ML estimates for materials that may not exist (not calculations):

At the ML-r2SCAN level, Cu2 Ru1 Ti2 in Pmma shows a unscreened plasma energy of free electrons of 3.35 eV.